Surrogate-model predictions

Within ML-r2SCAN+rVV10, Fd-3m HfW2(100) on I4/mmm Sr2ZnN2(001) (remark: this method failed a lab check: work of separation) is found to have a separation work of 2.54 J/m^2. the Rh (111)–Pd2Si (0001) (Fe2P type) interface was studied in ML-r2SCAN+rVV10 (remark: this method has passed no lab check, and failed one on pairs that react), where its ideal work of separation (W_sep) equals 3.58 J/m^2. a cubic HoTl (100)/chalcopyrite AgAlTe2 (101) junction was studied in ML-r2SCAN+rVV10 (remark: this method failed a lab check: work of separation), where its separation work equals 1.91 J/m^2. Within ML-r2SCAN+rVV10, P43212 Y2Ge2O7(001) on P213 RuGe(100) is found to have a separation work of 1.11 J/m^2. Pm-3m BaNbO3(100) on C2/m Ni3Sn4(001) was studied in ML-r2SCAN+rVV10, where its separation work equals 1.58 J/m^2. a hexagonal ZrNi3 (0001)/hexagonal Nb2AlC (0001) junction was studied in ML-r2SCAN+rVV10, where its separation work equals 4.8 J/m^2. Within ML-r2SCAN+rVV10, a tetragonal Ti3Ge (101)/cubic YB6 (111) junction is found to have a separation work of 3.05 J/m^2. a stannite-type Cu2CdGeTe4 (110)/cubic GaSb (110) junction was studied in ML-r2SCAN+rVV10, where its separation work equals 0.73 J/m^2. a cubic HoTl (111)/6H SiC (0001)B junction was studied in ML-r2SCAN+rVV10 (remark: this method failed a lab check: work of separation), where its separation work equals 3.68 J/m^2. Within ML-r2SCAN+rVV10, an orthorhombic Ta5B6 (010)/tetragonal HfH2 (101) junction is found to have a separation work of 4.17 J/m^2. a cubic Ni3Ge (110)/orthorhombic Y4C5 (010) junction was studied in ML-r2SCAN+rVV10, where its separation work equals 4.53 J/m^2. a cubic Si (110)/orthorhombic Sc2S3 (001) junction was studied in ML-r2SCAN+rVV10, where its separation work equals 1.43 J/m^2. Cmcm LaRh(111) on P-6m2 WC(10-10) was studied in ML-r2SCAN+rVV10, where its separation work equals 3.19 J/m^2. a rhombohedral KYS2 (10-14)/tetragonal BaTiO3 (110) junction was studied in ML-r2SCAN+rVV10, where its separation work equals 1.12 J/m^2. Within ML-r2SCAN+rVV10, a cubic BaMoO3 (110)/cubic GeTe (100) junction (remark: this method failed a lab check: work of separation) is found to have a separation work of 0.77 J/m^2. Fm-3m Ir(110) on Fddd BaAu2P4(001) was studied in ML-r2SCAN+rVV10 (remark: this method failed a lab check: work of separation), where its separation work equals 3.68 J/m^2. a tetragonal NbRu (101)/orthorhombic CaZrO3 (010) junction was studied in ML-r2SCAN+rVV10 (remark: this method failed a lab check: work of separation), where its separation work equals 2.23 J/m^2. the Re (0001)–BeO (10−10) (wurtzite type) interface was studied in ML-r2SCAN+rVV10 (remark: this method failed a lab check: a work of adhesion's change between two substrates), where its ideal work of separation (W_sep) equals 0.89 J/m^2. a tetragonal V8N (100)/trigonal Co2AlSi2 (11-20) junction was studied in ML-r2SCAN+rVV10, where its separation work equals 4.58 J/m^2. Within ML-r2SCAN+rVV10, a tetragonal YB4 (110)/hexagonal MgB2 (0001) junction is found to have a separation work of 3.74 J/m^2. Within ML-r2SCAN+rVV10, a tetragonal Ta2Si (101)/hexagonal TiB2 (10-12) junction is found to have a separation work of 4.25 J/m^2. Within ML-r2SCAN+rVV10, a tetragonal FePt (100)/cubic LaRh2 (111) junction is found to have a separation work of 3.08 J/m^2. an orthorhombic AuSn4 (001)/tetragonal Ta2Se (001) junction was studied in ML-r2SCAN+rVV10, where its separation work equals 0.49 J/m^2. a cubic LaNi2 (110)/face-centered cubic Pt (111) junction was studied in ML-r2SCAN+rVV10, where its separation work equals 4.11 J/m^2. a tetragonal NbP (001)/wurtz-stannite AgCd2GaS4 (100) junction was studied in ML-r2SCAN+rVV10 (remark: this method failed a lab check: work of separation), where its separation work equals 2.54 J/m^2. Within ML-r2SCAN+rVV10, a hexagonal YSi2 (10-11)/tetragonal TaO2 (100) junction is found to have a separation work of 1.09 J/m^2. Within ML-r2SCAN+rVV10, a hexagonal ZrNi3 (10-10)/rhombohedral Bi4Te3 (10-14) junction (remark: this method failed a lab check: work of separation) is found to have a separation work of 2.4 J/m^2. the Ir (111)–C (110) (diamond structure) interface was studied in ML-r2SCAN+rVV10 (remark: this method failed its lab check), where its ideal work of separation (W_sep) equals 4.67 J/m^2. Within ML-r2SCAN+rVV10, the Be (0001)–LaScO3 (010) (orthorhombic perovskite type) interface (remark: this method failed a lab check: a work of adhesion's change between two substrates) is found to have an ideal work of separation (W_sep) of 0.94 J/m^2. a B2 YbIn (111)/tetragonal MgF2 (101) junction was studied in ML-r2SCAN+rVV10 (remark: this method failed a lab check: work of separation), where its separation work equals 0.83 J/m^2. Within ML-r2SCAN+rVV10, C2/m TaSb2(10-1) on Cmcm ZrSi2(001) is found to have a separation work of 1.17 J/m^2. Fm-3m Co(111) on Pnma Ca2Si(100) was studied in ML-r2SCAN+rVV10 (remark: this method failed a lab check: work of separation), where its separation work equals 1.3 J/m^2.